Predictions of a model fitted to DFT for possibly hypothetical materials (not first-principles results).

Li2TaBaN3 [R3m] was studied in ML-HSE06, where its estimated least direct gap equals 3.49 eV.
Within ML-HSE06, CsLaMo2O8 [Pccm] is found to have an estimated least direct gap of 5.27 eV.
ScAl5La4O [R3m] was studied in ML-r²SCAN+rVV10, where its estimated least direct gap equals 0.38 eV.
BaLa2MoO6 [P21] was studied in ML-r²SCAN, where its estimated least direct gap equals 0.84 eV.
CdGa2O4 [P4122] was studied in ML-HSE06, where its estimated least direct gap equals 3.05 eV.
Within ML-HSE06, NH4Rb4Mn2Cl9 [I-4m2] is found to have an estimated least direct gap of 4.84 eV.
Within ML-r²SCAN, La2As4O13 [C2/c] is found to have an estimated least direct gap of 4.50 eV.
Within ML-HSE06, Si12H6N18ORb2 [P-1] is found to have an estimated least direct gap of 5.53 eV.
YBiSn2O7 [Imma] was studied in ML-r²SCAN, where its estimated least direct gap equals 3.42 eV.
TlPb2Ni2V3O12 [I41/acd] was studied in ML-r²SCAN+U, where its estimated least direct gap equals 2.50 eV.
Within ML-HSE06, TbCu(SeO4)(OH)3 [Pnma] (remark: 4f levels left out) is found to have an estimated least direct gap of 4.50 eV.
Sr2CrSnO6 [Fm-3m] was studied in ML-r²SCAN+U, where its estimated least direct gap equals 0.57 eV.
Within ML-HSE06, BiOI [P4/nmm] is found to have an estimated least direct gap of 2.73 eV.
Within ML-r²SCAN+rVV10, C18H26Lu2I2O20 [P-1] is found to have an estimated least direct gap of 3.03 eV.
As2P9 [C2/c] was studied in ML-r²SCAN, where its estimated least direct gap equals 1.45 eV.
Within ML-r²SCAN, Na2AgPbF8 [Cmmm] is found to have an estimated least direct gap of 1.31 eV.
Be3Fe2O8 [R-3c] was studied in ML-HSE06, where its estimated least direct gap equals 1.41 eV.
Within ML-HSE06, Se11H12AgMoN2O9P2 [P-1] is found to have an estimated least direct gap of 1.91 eV.
Cs3PdF7 [Cm] was studied in ML-HSE06, where its estimated least direct gap equals 4.00 eV.
Within ML-PBEsol, ordered Ni7In0.5Ga1.5O10 [P2/m] is found to have an estimated least direct gap of 1.29 eV.
BiAsSe3 [P31] was studied in ML-HSE06, where its estimated least direct gap equals 1.31 eV.
Rb4Hf5O12 [P-3] was studied in ML-r²SCAN+rVV10, where its estimated least direct gap equals 4.53 eV.
Within ML-r²SCAN+rVV10, Na4BaAs2 [R-3m] is found to have an estimated least direct gap of 1.07 eV.
Na3Li9Gd3AmS12 [P-31m] was studied in ML-HSE06, where its estimated least direct gap equals 2.00 eV.
FrK3YScSO4 [P2/m] was studied in ML-r²SCAN+rVV10, where its estimated least direct gap equals 2.60 eV.
La3MgAl3GeF24 [R-3] was studied in ML-HSE06, where its estimated least direct gap equals 9.06 eV.
Within ML-r²SCAN, Ag2IrF6 [P42/mnm] is found to have an estimated least direct gap of 0.45 eV.
RaSrAg2P2 [P-3m1] was studied in ML-r²SCAN+rVV10, where its estimated least direct gap equals 0.61 eV.
Cs3PaO4 [Fmmm] was studied in ML-HSE06, where its estimated least direct gap equals 4.04 eV.
Within ML-HSE06, Na2InBr5 [C2] is found to have an estimated least direct gap of 3.74 eV.
Pr2Ta3O8Se2 [Pnnm] was studied in ML-r²SCAN (remark: 4f levels left out), where its estimated least direct gap equals 1.13 eV.
Within ML-HSE06, BAsO4 [C2221] is found to have an estimated least direct gap of 6.63 eV.